These calculated values have been blurred a little, so none is exact.

The approximate HSE06 with spin–orbit coupling functional places the hole barrier from the first layer into the second for In0.25Al0.75As0.625Sb0.375/AlSb0.75As0.25, (110) orientation, at the in-plane lattice constant of AlAs0.25Sb0.75 at -0.4 eV.
In the approximate HSE06 with spin–orbit coupling description of In0.0625Al0.9375Sb/In0.375Ga0.625As0.125Sb0.875 on AlP0.0625Sb0.9375(001), the hole barrier from the first layer into the second is -0.15 eV.
For In0.8125Al0.1875P0.8125Sb0.1875/InAs on InAs(001), approximate HSE06 with spin–orbit coupling gives the hole barrier from the first layer into the second as about 0.0 eV.
Density functional theory with approximate HSE06 with spin–orbit coupling puts the hole barrier from the first layer into the second for GaP0.5As0.5/Hg0.125Zn0.875S0.6875Se0.3125, (110) orientation, at the in-plane lattice constant of AlP0.875Sb0.125 at about 0.78 eV.
Density functional theory with approximate HSE06 with spin–orbit coupling puts the hole barrier from the first layer into the second for GaP0.0625As0.9375/Al0.8125In0.1875As, (001) orientation, at the in-plane lattice constant of GaAs at 0.57 eV.
With exchange and correlation described by approximate HSE06 with spin–orbit coupling, the hole barrier from the first layer into the second for Ga0.9375Al0.0625N/Al0.75In0.25N, (10−10) orientation, at the in-plane lattice constant of GaN (remark: this method failed a lab check: barrier for holes) is about 0.33 eV.
Within approximate HSE06 with spin–orbit coupling, the hole barrier from the first layer into the second for In0.375Al0.625As0.6875Sb0.3125/AlAs0.5625Sb0.4375 on InP(001) comes to about 0.28 eV.
Checked the approximate HSE06 with spin–orbit coupling hole barrier from the first layer into the second for Al0.8125In0.1875As/Ga0.4375In0.5625As, (001) orientation, at the in-plane lattice constant of InP and got -0.44 eV.
Entry for AlP0.1875As0.8125/Al0.875In0.125P, (110) orientation, at the in-plane lattice constant of GaAs: approximate HSE06 with spin–orbit coupling hole barrier from the first layer into the second = 0.3 eV.
For Mg0.3125Zn0.6875O/ZnO on GaN(0001) (remark: this method failed a lab check: barrier for holes), the hole barrier from the first layer into the second at the approximate HSE06 with spin–orbit coupling level of theory is about -0.33 eV.
We consider β-Ga0.75Al1.25O3/β-Ga0.5Al1.5O3, (010) orientation, at the in-plane lattice constant of β-Al0.25Ga1.75O3 (remark: this method failed a lab check: barrier for holes), for which the approximate dielectric-dependent hybrid with spin–orbit coupling hole barrier from the first layer into the second is about 0.15 eV.
Evaluating the hole barrier from the first layer into the second for PbHf0.75Zr0.25O3/PbSn0.25Hf0.75O3, (001) orientation, at the in-plane lattice constant of BiScO3 with approximate dielectric-dependent hybrid with spin–orbit coupling gives about 0.07 eV.
